# Predictions of a model fitted to DFT for real and hypothetical materials

formula, space group, system, theory, remark, result
triclinic Sr4V8AsP7O36, P-1, -, ML-r2SCAN+U and HSE06, -, IR intensity of the most intense mode 3898 km/mol
Zn4Cu5Ni2N9, P-62m, -, ML-r2SCAN, -, average volume per atom 11.4 Å^3/atom
Zr4PtN2, Cmcm, -, ML-r2SCAN, -, vl 6.12 km/s
triclinic C32H28N2O6S2, P-1, -, ML-r2SCAN+rVV10, -, hole density-of-states effective mass 7.9 m_e
orthorhombic Ag2CdGeTe2Se2, Fmm2, "antisite selenium on the tellurium sublattice (Se(Te)), at the defect's most favorable μ limit", ML-r2SCAN+rVV10 with HSE06 band edges, further charges may be stable, "E_f(q = 0, EF = E_VBM) -0.01 eV"
monoclinic RhSF, P2/m, -, ML-r2SCAN, -, vl 4.66 km/s
monoclinic As2Se2S, P21/c, -, ML-r2SCAN+rVV10, -, average volume per atom 25.5 Å^3/atom
MnCu7Pt24, P-31m, neutral Pt vacancy, ML-r2SCAN, -, ΔM_tot per vacancy 0.016 Bohr magnetons
monoclinic Cs2CdSnSeS3, Cm, "antisite sulfur on the selenium sublattice (S(Se)), at the defect's most favorable μ limit", ML-r2SCAN+rVV10 with HSE06 band edges, further charges may be stable, "E_f(q = 0, EF = E_VBM) -0.05 eV"
cubic Ca-Ni-Bi compound CaNi4Bi12, Im-3, -, ML-r2SCAN+rVV10, -, reflectance at the local minimum of the reflection spectrum 57.2 %
fcc cesium, -, -, ML-r2SCAN, -, mass density 2.39 g cm⁻³
hexagonal Y-Os compound YOs2, P63/mmc, -, ML-r2SCAN, -, density of states at the Fermi energy 0.96 per eV per atom
rhombohedral Ca3Co2(SeO3)6, R-3c, for T = 300 K, ML-r2SCAN, -, 90% quantile of the κL-weighted phonon frequency distribution 122 cm^-1
monoclinic Cu2ZnMnSe2Te2, C2, -, ML-r2SCAN, -, Eb (hole polaron) 11.7 meV
orthorhombic Sr-Mg-Sc-Al compound SrMg9Sc2Al5, F222, -, ML-r2SCAN, -, ν 0.229
hexagonal Cr4GeMnC2, P-6m2, -, ML-r2SCAN, -, "ε″ (interband, 0.5 eV) 47"